* SrBi2Se4 (Cmcm), (011) surface: ML-r²SCAN+rVV10 ionization energy 5.50 eV
* PtGe(101)/CaWO₄(001) contact, fit 2: ML-r²SCAN+rVV10 with HSE06 band edges (remark: this method failed a lab check) electron barrier 1.28 eV
* PbZr0.25Sn0.75O3/SrZr0.75Hf0.25O3 on BaZr0.25Ti0.75O3(001): an ML model of a dielectric-dependent hybrid + SOC (remark: this method failed a lab check) electron barrier from the first layer into the second 1.65 eV
* CeFeNi (Imma), neutral V_Ni center, Ni-rich: ML-r2SCAN formation energy 1.59 eV
* In₀.₅Al₀.₁₈₇₅Ga₀.₃₁₂₅P/Ga₀.₃₇₅In₀.₆₂₅P heterojunction on GaAs(001): ML-HSE06 + SOC (remark: this method failed a lab check) electron barrier from the first layer into the second -0.26 eV
* Bi on top of BAs(110): ML-r2SCAN interface energy 1.11 J/m²
* InP/Al₀.₆₈₇₅Ga₀.₃₁₂₅As₀.₅Sb₀.₅ heterojunction on Al₀.₅Ga₀.₅As₀.₂₅Sb₀.₇₅(001): ML-HSE06 + SOC (remark: this method failed a lab check) hole barrier from the first layer into the second -0.44 eV
* Y3LaC2S2 (P3m1): ML-r2SCAN hole mass 0.62 m_e
* NbO₃ (P2₁/c), N_O center: ML-DD-RSH-CAM (remark: further charges may be stable) transition level above valence band (0/-1) 2.96 eV
* ordered CaAl₀.₅In₀.₅BO₄ (Ccc2): ML-r2SCAN estimated band gap 4.28 eV
* Ni2Ga3 on CdS(0001): ML-r2SCAN interface energy 0.89 J/m²
* Nd2SO2 (P63cm): ML-HSE06+D3 (remark: 4f levels left out) estimated band gap 3.90 eV